Estimates from a network trained on simulations (not calculations):

Calculations on the (Zr_Si + Si_Zr) defect complex in dizirconium silicide (space group I4/mcm) (charge: 0) with ML-r2SCAN yield a defect formation energy E_form of a closely spaced antisite pair of 4.65 eV.
Calculations on P63/mmc Ti(10-11) on Cm ScAl3N4(010) [wurtzite (11-20)] with ML-r2SCAN+rVV10 with HSE06 band edges (remark: this method failed a lab check) yield an electron Schottky barrier of 1.89 eV.
With ML-r2SCAN+rVV10, we obtain for CuH13C14N6 (space group Fdd2) an E_f of 0.10 eV atom⁻¹.
Calculations on Mg3Ir2Sb4 (space group C2/m) with ML-HSE06 yield a predicted Eg of 0.00 eV.
Calculations on Gd2NH3 (space group Pn-3m) with ML-r2SCAN yield a static dielectric constant κ of 28.1.
With ML-r2SCAN, we obtain for a neutral vanadium vacancy defect (Va_{V}) in Ti3VGa2C2 (space group P3m1) (V-rich limit) a defect formation energy of 4.14 eV.
With ML-r2SCAN and r2SCAN+rVV10, we obtain for CaGaInTe4 (space group I-4) a static dielectric constant κ of 11.4.
With ML-r2SCAN+rVV10, we obtain for the Li8Au (110) surface (space group I4/mmm) a WF of 3.00 eV.
Calculations on GeF2(011)/WS2(0001) with ML-r2SCAN+rVV10 with HSE06 band edges yield a barrier height for holes going from GeF2 to WS2 of -1.69 eV.
Calculations on Ir7Ag (space group Fm-3m) with ML-r2SCAN yield an unscreened plasma frequency of 8.12 eV.
Calculations on CaLa5 (space group P-3m1) with ML-r2SCAN yield an E_f of 0.03 eV atom⁻¹.
Calculations on the (110) surface of BaLaSi2 (space group Cmcm) with an ML model of the study of adsorption in HSE06 (starting from r2SCAN's structures) yield a ΔE_ads(CO) at the HSE06 level of -1.29 eV.
With ML-r2SCAN, we obtain for ordered Mg0.8Hg0.2O (space group C2/m) (temperature: 300 K) a phonon thermal conductivity of the isotopically pure crystal of 5.8 W/mK.
Calculations on SrBeAlC2N5 (space group P-1) with ML-r2SCAN yield a me* of 1.18 m_0.
Calculations on amorphous Hf68La32 oxynitride with 46% N with ML-r2SCAN+rVV10 (remark: a learned potential made the glass) yield a Young's modulus of 120 GPa.
With ML-r2SCAN+rVV10 with HSE06 band edges, we obtain for the Ti3Al(10-10)/Ga2Se3(010) contact (remark: this method failed a lab check) an electron Schottky barrier of 0.77 eV.